{"compound": "monolayer PdSe2 on TaN(100)", "method": "ML-r2SCAN+rVV10", "unrelaxed work of separation W_sep [J m-2]": 3.73}
{"compound": "MoS₂ monolayer contacted by NiTe₂", "method": "ML-r2SCAN+rVV10", "unrelaxed work of separation W_sep [J m-2]": 0.30}
{"compound": "BiOI monolayer contacted by Os(0001)", "method": "ML-r2SCAN+rVV10", "unrelaxed work of separation W_sep [J m-2]": 0.67}
{"compound": "MoSSe monolayer (Se side down) contacted by HfTe₂", "method": "ML-r2SCAN+rVV10", "unrelaxed work of separation W_sep [J m-2]": 0.26}
{"compound": "SnSe₂ monolayer contacted by TaN(100)", "method": "ML-r2SCAN+rVV10", "unrelaxed work of separation W_sep [J m-2]": 3.64}
{"compound": "WSSe monolayer (Se side down) contacted by CoSi₂(111)", "method": "ML-r2SCAN+rVV10", "unrelaxed work of separation W_sep [J m-2]": 0.37}
{"compound": "SnSe monolayer contacted by Au(110)", "method": "ML-r2SCAN+rVV10", "unrelaxed work of separation W_sep [J m-2]": 1.10}
{"compound": "PbI₂ monolayer contacted by NbC(100)", "method": "ML-r2SCAN+rVV10", "unrelaxed work of separation W_sep [J m-2]": 0.35}
{"compound": "ZrS₂ monolayer contacted by Ag(100)", "method": "ML-r2SCAN+rVV10", "unrelaxed work of separation W_sep [J m-2]": 0.88}
{"compound": "Bi₂Te₃ monolayer contacted by ZrSiTe", "method": "ML-r2SCAN+rVV10", "unrelaxed work of separation W_sep [J m-2]": 0.27}
{"compound": "h-BN monolayer contacted by In(101)", "method": "ML-r2SCAN+rVV10", "unrelaxed work of separation W_sep [J m-2]": 0.30}
{"compound": "monolayer ZrS3 on Cu3Au(111)", "method": "ML-r2SCAN+rVV10", "unrelaxed work of separation W_sep [J m-2]": 1.08}